Machine-learning estimates, not calculations

surrogate HSE06 gives a Te-for-O substitution adjacent to a B-for-Hf substitution in monoclinic HfO<sub>2</sub> (P2<sub>1</sub>/c) a binding energy (positive if they attract) (Fermi level at the conduction band's bottom) of 2.02 eV.